Output of a DFT surrogate for real and hypothetical materials (not simulated directly).

ML-r2SCAN run on RbCeHgO3 (R3) finished: electronic part of the relative permittivity at the r²SCAN level = 4.33
ML-GW (G0W0 from r2SCAN) run on barium metaniobate (P4/m, #83) finished: estimated Eg = 3.85 eV
ML-r2SCAN, quasi-harmonic to first order run on AgAuSe4 (P21/m) finished: direction-averaged linear expansion coefficient αL(300 K) computed with the r2SCAN functional = 14.4 10⁻⁶/K
ML-HSE06 with spin–orbit coupling run on GaSb0.375As0.625/Al0.8125Ga0.1875As0.8125Sb0.1875 interface grown on Hg0.1875Cd0.8125S(110) (remark: this method failed a lab check) finished: hole barrier from the first layer into the second layer = 0.51 eV
ML-r2SCAN run on Sc9Mg3Se2 (P-3m1), neutral Mg vacancy, Mg-rich finished: defect formation enthalpy ΔHf = 1.73 eV
ML-r2SCAN+rVV10 with HSE06 band edges run on Sc (0001)/CaMoO4 (001) interface finished: electron injection barrier = 0.51 eV
ML-r2SCAN+rVV10 run on PbMgI4 (P2/m, #10) finished: CBM effective mass = 0.52 m0
ML-r2SCAN run on Ca2Ag2Al (C2/m, #12), (110) slab finished: γ_surf = 0.74 J/m^2
ML-r2SCAN+rVV10 with HSE06 band edges run on Ba3P2Se8 (P21/c, #14), K-for-Ba substitution, in the growth that favours it most (remark: further charges may be stable) finished: formation energy (EF = Eg/2) = -0.02 eV
ML-r2SCAN+rVV10 run on Cd2B9N9 (P-6, #174) finished: heat of formation = -1.21 eV atom⁻¹
ML-r2SCAN run on Cs2KRhF6 (Fm-3m, #225) (remark: without LO-TO splitting) finished: maximum zone-center phonon frequency (no LO-TO splitting) = 539 1/cm
ML-r2SCAN+rVV10 run on RbCu(NO3)Cl2 (P63/mmc, #194) finished: CBM effective mass = 11.8 m0
ML-r2SCAN run on amorphous SiO2/HfO2 interface modified by an oxide layer of 75 at.% Ga and 25 at.% Be on a cation basis (remark: a learned potential made the glass; this method failed a lab check; the HfO2 is largely crystalline) finished: threshold voltage shift ΔVth = 0.131 V
ML-r2SCAN with HSE06 band edges run on magnesium boron nitride (P4/mmm, #123), Ga-for-B substitution (remark: further charges may be stable) finished: acceptor level (0/1−) above Ev = 0.96 eV
ML-HSE06 run on Ta5Cu15Te10Se4S6 (P63, #173) finished: electronic contribution to the dielectric constant = 7.17
ML-r2SCAN run on Ru2P–Si (001) interface finished: areal energy density of the interface = 0.17 J/m^2